Machine-learning estimates, not calculations

Formula, Functional, Remark, Result
W5Si3(100)/AlGaN2(010) [wurtzite (10-10)], estimated r2SCAN+rVV10, this method failed a lab check: work of separation, separation work 1.91 J/m2
SiO2(110) (I-42d)/HfGeTe4(010), estimated r2SCAN+rVV10, -, separation work 0.31 J/m2
Nb(110)/BaTiF6(11-20), estimated r2SCAN+rVV10, this method failed a lab check: work of separation, separation work 0.81 J/m2
Pd(001) on SrHfO3(001) (orthorhombic perovskite structure), estimated r2SCAN+rVV10, this method failed a lab check: a work of adhesion's change between two substrates, ideal work of separation (W_sep) 1.5 J/m2
Pt2Te3(0001)/SiC2N4(100), estimated r2SCAN+rVV10, this method failed a lab check: work of separation, separation work 0.31 J/m2
ThRh3(111)/SnSb2Te4(0001), estimated r2SCAN+rVV10, this method failed a lab check: work of separation, separation work 2 J/m2
TaS2(0001)/Ba2CaWO6(101), estimated r2SCAN+rVV10, this method failed a lab check: work of separation, separation work 0.71 J/m2
Au(110)/InSe(0001) (P-6m2), estimated r2SCAN+rVV10, this method failed a lab check: work of separation, separation work 0.64 J/m2
P63/mmc Ti2AlN(0001) on F-43m CdS(110), estimated r2SCAN+rVV10, this method failed a lab check: work of separation, separation work 2.83 J/m2
NiSi(111)/CaCl2(010), estimated r2SCAN+rVV10, this method failed a lab check: work of separation, separation work 0.71 J/m2
P-3m1 La2O2S(01-11) on R-3m NaTmS2(10-14), estimated r2SCAN+rVV10, -, separation work 1.06 J/m2
ScB2(11-20)/Ti5Al2C3(0001), estimated r2SCAN+rVV10, -, separation work 4.23 J/m2
P63/mmc Pt2Si3(10-10) on Pmmn CuTe(001), estimated r2SCAN+rVV10, -, separation work 0.49 J/m2
P-6m2 WC(11-20) on R-3 La4Ti3O12(0001), estimated r2SCAN+rVV10, this method failed a lab check: work of separation, separation work 2.42 J/m2
I4/mmm NbPd3(101) on P63/mmc Ti3Al(10-10), estimated r2SCAN+rVV10, -, separation work 5.02 J/m2
P63/mmc Cd(0001) on P-3m1 MgO2H2(0001), estimated r2SCAN+rVV10, this method failed a lab check: work of separation, separation work 0.32 J/m2
Hf2N2S(01-11)/BaMoO4(101), estimated r2SCAN+rVV10, -, separation work 0.82 J/m2
HfN(100)/Bi2Te3(0001), estimated r2SCAN+rVV10, this method failed a lab check: work of separation, separation work 1.03 J/m2
P-6m2 LiPd(0001) on P21/m Ta2Se3(10-1), estimated r2SCAN+rVV10, -, separation work 1.57 J/m2
Pb(111)/MgSiAs2(100), estimated r2SCAN+rVV10, this method failed a lab check: work of separation, separation work 0.82 J/m2
Fm-3m ZrB12(100) on P63/mmc Ti2GaC(0001), estimated r2SCAN+rVV10, -, separation work 5.07 J/m2
Rb2PbCl6(110)/GaF3(10-14), estimated r2SCAN+rVV10, -, separation work 0.49 J/m2
LaPb3(110)/Zr2InN(0001), estimated r2SCAN+rVV10, -, separation work 2.48 J/m2
K2Te(111)/ferroelectric orthorhombic ZrO2(210), estimated r2SCAN+rVV10, -, separation work 0.83 J/m2